ScPdPtAu in I-4m2, No. 119 / ML-DFT (r2SCAN) (remark: probably metallic, and in good metals electrons carry most of the heat) / κ_min 0.749 W/m·K
AcIBrF in R3m, No. 160 / ML-r²SCAN+U / density of states effective mass of holes 4.0 m_0